Machine-learning estimates, not calculations

Task: estimate the ML-predicted r²SCAN result for diffusion of silicon-site gold via silicon vacancies in 4H-carborundum (q = -1).
Answer: migration barrier 4.31 eV